Surrogate-model predictions

GaN in P63mc, Te migration by the vacancy mechanism, wurtzite, on N's site, paired with a vacancy of N, charge +2 by estimated r2SCAN => migration barrier 4.34 eV
C in Fd-3m, La on C's site next to Si on C's site by ML-HSE06 => complex binding energy ((La_C–Si_C)^+1 formed from La_C^+1 + Si_C^0, energy cost of separating the pair) 1.35 eV